Surrogate-model predictions

According to ML-estimated r²SCAN+rVV10, Li2AgSb(100) [F-43m] covered by W(110) [Im-3m] (remark: this method failed a lab check: work of separation) has a work per unit area to separate the interface into two free surfaces of 2.31 J/m^2.
At the ML-estimated r²SCAN+rVV10 level, LaAsTe(001) [Pnma] covered by Ag2F(10-10) [P-3m1] (remark: this method failed a lab check: work of separation) shows a work per unit area to separate the interface into two free surfaces of 1.75 J/m^2.
At the ML-estimated r²SCAN+rVV10 level, P63/mmc GaS(0001) on Pnma SrY2O4(100) shows a work per unit area to separate the interface into two free surfaces of 0.38 J/m^2.
At the ML-estimated r²SCAN+rVV10 level, V2GaC(0001) [P63/mmc] covered by Be(10-10) [P63/mmc] shows a work per unit area to separate the interface into two free surfaces of 4.59 J/m^2.
At the ML-estimated r²SCAN+rVV10 level, YSF(0001) [P63/mmc] covered by Rb2PbCl6(111) [Fm-3m] shows a work per unit area to separate the interface into two free surfaces of 0.36 J/m^2.
According to ML-estimated r²SCAN+rVV10, YVO4(110) [I41/amd] covered by AgTaF6(001) [P42/mcm] has a work per unit area to separate the interface into two free surfaces of 0.49 J/m^2.
At the ML-estimated r²SCAN+rVV10 level, HfO2(110) [Pca21] covered by HfSi2(001) [Cmcm] (remark: this method failed a lab check: work of separation) shows a work per unit area to separate the interface into two free surfaces of 1.54 J/m^2.
According to ML-estimated r²SCAN+rVV10, Pnma NiGe(001) on Pm-3m TbHg(100) has a work per unit area to separate the interface into two free surfaces of 3.1 J/m^2.
At the ML-estimated r²SCAN+rVV10 level, AlInP2(001) [P-4m2] [zincblende (100)] covered by TaN(10-10) [P-6m2] (remark: this method failed a lab check: work of separation) shows a work per unit area to separate the interface into two free surfaces of 0.68 J/m^2.
According to ML-estimated r²SCAN+rVV10, AgMg(110) bonded to Nb-ended Nb2AlC(0001) (remark: this method has passed no lab check, and failed one on pairs that react) has a reversible work per unit area to separate the interface into two free surfaces of 3.29 J/m^2.
According to ML-estimated r²SCAN+rVV10, NdGa2(10-11) [P6/mmm] covered by Pt(111) [Fm-3m] has a work per unit area to separate the interface into two free surfaces of 3.94 J/m^2.
According to ML-estimated r²SCAN+rVV10, Sb2Te2Se(0001) [R-3m] covered by Nb(110) [Im-3m] (remark: this method failed a lab check: work of separation) has a work per unit area to separate the interface into two free surfaces of 2.11 J/m^2.
At the ML-estimated r²SCAN+rVV10 level, I41md NbP(001) on I4/mcm Hf2Si(101) shows a work per unit area to separate the interface into two free surfaces of 4.32 J/m^2.
According to ML-estimated r²SCAN+rVV10, MgAu(110) [Pm-3m] covered by ThIr5(0001) [P6/mmm] has a work per unit area to separate the interface into two free surfaces of 3.54 J/m^2.
According to ML-estimated r²SCAN+rVV10, InBi(001) [P4/nmm] covered by Cr3Si(100) [Pm-3n] has a work per unit area to separate the interface into two free surfaces of 1.89 J/m^2.
At the ML-estimated r²SCAN+rVV10 level, Al(111) on Re-ended ReB2(0001) (rhenium diboride structure) (remark: this method has passed no lab check, and failed one on pairs that react) shows a reversible work per unit area to separate the interface into two free surfaces of 4.78 J/m^2.
At the ML-estimated r²SCAN+rVV10 level, R-3m Bi(01-15) on Pm-3m HfRu(100) shows a work per unit area to separate the interface into two free surfaces of 2.57 J/m^2.
At the ML-estimated r²SCAN+rVV10 level, I4/mmm Y2BiO2(001) on I4/mcm Hf2Ge(211) shows a work per unit area to separate the interface into two free surfaces of 2.16 J/m^2.
According to ML-estimated r²SCAN+rVV10, P63/mmc Zr3Al3C5(0001) on Pm-3m RuAl(110) has a work per unit area to separate the interface into two free surfaces of 3.45 J/m^2.
According to ML-estimated r²SCAN+rVV10, HfO2(111) [Fm-3m] covered by Ag3PS4(100) [Pmn21] has a work per unit area to separate the interface into two free surfaces of 0.56 J/m^2.
At the ML-estimated r²SCAN+rVV10 level, ZrOS(100) [P213] covered by Al2O3(100) [C2/m] shows a work per unit area to separate the interface into two free surfaces of 1.32 J/m^2.
At the ML-estimated r²SCAN+rVV10 level, Os(0001) on TaSi2(0001) (C40 structure) (remark: this method has passed no lab check, and failed one on pairs that react) shows a reversible work per unit area to separate the interface into two free surfaces of 4.79 J/m^2.
According to ML-estimated r²SCAN+rVV10, Pd2Si(10-10) [P-62m] covered by Nb3Si2(110) [P4/mbm] has a work per unit area to separate the interface into two free surfaces of 3.98 J/m^2.
According to ML-estimated r²SCAN+rVV10, Pm-3m PrMg(111) on I4122 CdAs2(110) (remark: this method failed a lab check: work of separation) has a work per unit area to separate the interface into two free surfaces of 2.12 J/m^2.